These calculated values have been blurred a little, so none is exact.

System: Al- or In-site Zn at the In0.5Al0.5As-on-InP(001) interface (0.72×10¹⁴ cm⁻²); functional: approximate r2SCAN; E(solute at interface) − E(solute in bulk InP): about -0.08 eV.
Within the approximate r2SCAN with HSE06 band edges approximation, the p-type Schottky barrier for IrGe/Si(111) takes the value 0.1 eV.
What does approximate r2SCAN (VASP, relaxed) give for the segregation energy relative to the bulk of the B-on-Si defect in atomic layer 5 (site 1, next to 4 Si atoms) of the Si/amorphous Ti0.50Si0.50 junction, sample 26? about -0.84 eV.
In the case of the C-Cu pair (C_Si–Cu_i) in α-quartz SiO2 (remark: C_Si–Cu_i can rearrange into a lower defect), the ε(0/+1) − E_v from approximate PBE0 is about 4.8 eV.
Within the approximate r2SCAN approximation, the metastable ε(0/+1) − E_v for the vacancy-H pair (V_In–H_i) in monoclinic InGaZnO4 (P2/m, monoclinic, atomically ordered alloy) (remark: the host may rearrange around v_In–H_i(+1); the host may rearrange around v_In–H_i(0)) takes the value about 0.46 eV.
The predicted energy barrier for migration along [1 -1 0] for F_i diffusion in tetragonal TiO2 (P4_2/mnm, tetragonal, rutile, singly positive) (remark: At the highest saddle the closed shell isn't the lowest electronic state), using approximate r2SCAN, is 2.3 eV.
If you need the complex binding energy (isolated defects minus complex) for In_Si^{-1} + Pt_Si^{+1} -> (In_Si-Pt_Si)^{0} for the In-Pt pair (InSi–PtSi) in diamond cubic Si (Fd-3m, cubic), approximate HSE06 gives 0.7 eV.
The entry for N replacing Ge or Si at the interface between Si0.5Ge0.5 and the Si(111) substrate (1.95×10¹⁴ cm⁻²) (remark: another sort of site lies lower; the alloy is an ordered stand-in) records the approximate r2SCAN solute segregation energy ΔE_seg referenced to a bulk-like site in Si as -0.11 eV.
For the energy at the Ge site in bulk Si0.75Ge0.25 relative to the main interface site of Bi replacing Ge or Si at the interface between Si0.75Ge0.25 and the Si(110) substrate (1.19×10¹⁴ cm⁻²) (remark: the alloy is an ordered stand-in), approximate r2SCAN yields about 0.0 eV.
The ε(+3/+5) − E_v obtained with approximate r2SCAN for the F-N pair (FO–NO) in cubic Y2O3 (remark: F_O–N_O(+5) may not be converged) is about -0.11 eV.
In approximate r2SCAN+rVV10 with HSE06 band edges, the valence band offset (film relative to the substrate) associated with Fd-3m MgIn2S4(100) on F-43m GaP(100) is -1.0 eV.
We consider a film of ScAlN2(100) (Pmc2_1) [wurtzite (11-20)] on PbZrO3(011) (Pbam), for which the approximate r2SCAN+rVV10 with HSE06 band edges valence band offset (film relative to the substrate) is about 0.5 eV.
We report the approximate HSE06 metastable E_c − ε(−1/0) for the Si-Sr pair (SiHf–SrHf) in monoclinic HfZrO4 (Pc, monoclinic, atomically ordered alloy) (remark: the host may rearrange around Si_Hf–Sr_Hf(0)) as about 4.27 eV.
